Approximate values from a learned model for known or invented materials (not first-principles results)

At the ML-DFT (r2SCAN) level, a (100)-oriented Zn3SeS2 surface (C2, monoclinic) shows an ionization energy of 6.20 eV.